Calculated results with some random noise added

The 1NN complex of Zr substituting for Hf with F occupying one O site in monoclinic HfO2 in P21/c was studied in approximate HSE06, where its binding energy of the +1 complex equals -0.25 eV.